Formula, Symmetry, Case, Functional, Remark, Result
intermetallic Pd2RhSn, #123, -, ML-DFT-r2SCAN, -, formation enthalpy -0.35 eV atom⁻¹
BeCl2GeS2, #6, -, ML-r²SCAN+rVV10, -, bulk modulus B 17.1 GPa
Al3BO16Sb4, #14, -, "ML-r²SCAN+rVV10, averaged at 300 K", -, average hole effective mass 2.11 m0
Pnnm NiSb2(010) on R-3m SrCeN2(10-14), -, -, ML-r²SCAN+rVV10, this method failed a lab check, separation work 1.05 J m⁻²
Sc7Ti4N12 (scandium titanium nitride), #1, -, ML-DFT-r2SCAN, -, plasma energy 2.31 eV
monolayer GaTe on V(110), -, -, ML-r²SCAN+rVV10 with HSE06 band edges, this method failed a lab check, Ec − EF at the interface 0.63 eV
LiSbTe2, #166, (0001)-oriented surface, ML-r²SCAN+rVV10, -, ionization potential 3.91 eV
ordered MgGaTe2.5S0.5, #164, -, ML-r²SCAN+rVV10, -, modulus of elasticity in shear 14.5 GPa
"melt-quenched amorphous Al2O3–Y2O3 (86 mol% Al2O3, 14 mol% Y2O3)", -, -, ML-DFT-HSE06, a learned potential made the glass, predicted bandgap with tail states 5.24 eV
intermetallic RuZnSn, #139, -, ML-DFT-r2SCAN, -, intrinsic resistivity at 300 K 22.5 μΩ cm
intermetallic YLa2Rh, #11, -, ML-DFT-r2SCAN, -, plasma energy 2.47 eV
"melt-quenched amorphous Bi2O3–SiO2 (52.7 mol% Bi2O3, 47.3 mol% SiO2)", -, -, ML-r²SCAN+rVV10, a learned potential made the glass, formation energy -1.91 eV atom⁻¹